Crystal	Symmetry	Theory	Remark	Result
SiGe–Zr0.9P0.1O2.05 interface	-	ML-r2SCAN with hybrid band edges	a learned potential made the glass; this method failed a lab check	electron barrier height 1.7 eV
LiMgTe2	I-42d	ML-r2SCAN+rVV10	-	isotropic average of the lattice thermal conductivity tensor at 300 K without isotopic disorder (phonon Boltzmann equation, r2SCAN meta-GGA) 3 W/(m K)